Surrogate-model predictions

surrogate r²SCAN+rVV10 predicts that orthorhombic Cu₃Al(100)/rhombohedral Ga₃PO₇(112̄0) (remark: this method failed a lab check: work of separation) has a work of interfacial separation of 2.15 J m⁻². surrogate r²SCAN+rVV10 predicts that cubic LaZn(110)/tetragonal Ba₃SiO₅(112) (remark: this method failed a lab check: work of separation) has a work of interfacial separation of 0.83 J m⁻². surrogate r²SCAN+rVV10 gives Pnma ZrGe(001) on Fm-3m Na2S(111) (remark: this method failed a lab check: work of separation) a work of interfacial separation of 0.7 J m⁻². surrogate r²SCAN+rVV10 predicts that cubic Ag₃PO₄(100)/cubic Si(100) has a work of interfacial separation of 2.6 J m⁻².